Crystal; Theory; Remark; Ideal work of separation [J m⁻²]
Au(001) deposited on LaB6(111); ML-r²SCAN+rVV10; this method failed a lab check; 1.80
Pb(001) deposited on Li2SiO3(100); ML-r²SCAN+rVV10; this method failed a lab check; 0.27
Rh(111) deposited on BaWO4(001); ML-r²SCAN+rVV10; this method failed a lab check; 0.82
Nb(110) deposited on LiNbO3(11−20); ML-r²SCAN+rVV10; this method failed a lab check; 2.51